These calculated values have been blurred a little, so none is exact

1. 2H-tungsten disulfide, C–C complex (CS–CS): approximate HSE06 hybrid DFT E(-/0) - E_VBM 0.38 eV
2. 4H-silicon carbide (P6_3mc), F–Be complex (F_i–Be_Si): approximate HSE06 hybrid DFT (remark: Be_Si–F_i can rearrange into a lower defect) E(3-/-) - E_VBM 2.65 eV